Machine-learning estimates, not calculations

zinc-blende Si₀.₅Ge₀.₅, (H_{Ge} + Pd_{Si}) complex, an ordered alloy | ML-estimated HSE06 | pair binding energy (EF = Ev + Eg/2, positive = bound) 1.43 eV
magnesium oxide (MgO) in No. 225, (Nb_{Mg} + P_{O}) complex | ML-HSE06 | pair binding energy (Nb_{Mg}× + P_{O}′ → (Nb_{Mg}-P_{O})′, positive = bound) 0.83 eV
α-tin monoxide in No. 129, (W_{Sn} + Y_{Sn}) complex | ML-estimated HSE06 | pair binding energy (W_{Sn}•• + Y_{Sn}• → (W_{Sn}-Y_{Sn})•••, positive = bound) -0.38 eV
low quartz (silica), (C_{O} + V_{Si}) complex | ML-predicted HSE06 | pair binding energy (C_{O}× + V_{Si}× → (C_{O}-V_{Si})×, positive = bound) 6.77 eV
ordered Hf₀.₅Zr₀.₅O₂ in No. 7, (P_{O} + Si_{Hf}) complex, an ordered alloy | surrogate HSE06 | pair binding energy (P_{O}••••• + Si_{Hf}× → (P_{O}-Si_{Hf})•••••, positive = bound) 3.01 eV
A-lanthanum oxide, (Ge_{La} + Kᵢ) complex | ML-estimated HSE06 | pair binding energy (n-type limit, EF = Ec, positive = bound) 0.75 eV
4H-silicon carbide in No. 186, (Pd_{Si} + Cᵢ) complex | ML-predicted HSE06 | pair binding energy (Pd_{Si}′′ + Cᵢ× → (Pd_{Si}-Cᵢ)′′, positive = bound) 1.67 eV
monoclinic zirconia, (Li_{Zr} + Ta_{Zr}) complex | ML-estimated HSE06 | pair binding energy (Li_{Zr}′′′ + Ta_{Zr}× → (Li_{Zr}-Ta_{Zr})′′′, positive = bound) 0.16 eV
bromellite (beryllium oxide), (Re_{Be} + Beᵢ) complex | ML-estimated HSE06 | pair binding energy (Re_{Be}′ + Beᵢ′ → (Re_{Be}-Beᵢ)′′, positive = bound) 3.32 eV
m-hafnium oxide, complex formed by vanadium in an interstitial position and vanadium in an interstitial position | estimated HSE06 | pair binding energy (vanadiumᵢ′ + vanadiumᵢ× → (vanadiumᵢ-vanadiumᵢ)′, positive = bound) 1.1 eV
hexagonal gallium nitride, (Mn_{Ga} + Mn_{Ga}) complex | ML-estimated HSE06 | pair binding energy (neutral defects, positive = bound) 0.56 eV
h-boron nitride in No. 194, (Lu_{B} + Mg_{B}) complex | surrogate HSE06 | pair binding energy (Lu_{B}× + Mg_{B}• → (Lu_{B}-Mg_{B})•, positive = bound) 1.83 eV
diamond cubic Si in Fd-3m, Ag on Si's site next to N on Si's site | ML-HSE06 | pair binding energy (Ag_{Si}× + N_{Si}× → (Ag_{Si}-N_{Si})×, positive = bound) 1.88 eV
diamond-cubic germanium, (C_{Ge} + Zn_{Ge}) complex | ML-predicted HSE06 | pair binding energy (C_{Ge}× + Zn_{Ge}′′ → (C_{Ge}-Zn_{Ge})′′, positive = bound) 0.4 eV
IGZO (InGaZnO₄) in No. 10, (Te_{O} + V_{In}) complex, an ordered alloy | surrogate HSE06 | pair binding energy (Te_{O}•••• + V_{In}× → (Te_{O}-V_{In})••••, positive = bound) 5.87 eV
monoclinic gallium oxide, (N_{O} + Ta_{Ga}) complex | ML-HSE06 | pair binding energy (N_{O}• + Ta_{Ga}•• → (N_{O}-Ta_{Ga})•••, positive = bound) -0.82 eV
zircon-type hafnium silicate, (Cᵢ + Naᵢ) complex | ML-predicted HSE06 | pair binding energy (neutral defects, positive = bound) 3.41 eV
rhombohedral lanthanum aluminate, (Nb_{La} + O_{Al}) complex | ML-predicted HSE06 | pair binding energy (Nb_{La}× + O_{Al}′ → (Nb_{La}-O_{Al})′, positive = bound) 1.38 eV
wurtzite ZnO in P63mc, vacancy of Zn next to interstitial Fe | ML-estimated HSE06 | pair binding energy (V_{Zn}× + Feᵢ•• → (V_{Zn}-Feᵢ)••, positive = bound) 3.6 eV
molybdenite (molybdenum disulfide) in No. 194, (Ga_{Mo} + Ta_{Mo}) complex | ML-predicted HSE06 | pair binding energy (neutral defects, positive = bound) 0.21 eV
cubic indium phosphide in No. 216, (N_{P} + V_{In}) complex | ML-estimated HSE06 | pair binding energy (n-type limit, EF = Ec, positive = bound) 0.36 eV
2H-tungsten diselenide in No. 194, (Na_{W} + O_{Se}) complex | surrogate HSE06 | pair binding energy (Na_{W}× + O_{Se}× → (Na_{W}-O_{Se})×, positive = bound) 1.15 eV
Cu2O in Pn-3m, B on Cu's site next to Fe on Cu's site | ML-HSE06 | pair binding energy (n-type limit, EF = Ec, positive = bound) 0.19 eV
CaF2 in Fm-3m, Ge on Ca's site next to S on F's site | ML-estimated HSE06 | pair binding energy (n-type limit, EF = Ec, positive = bound) 0.46 eV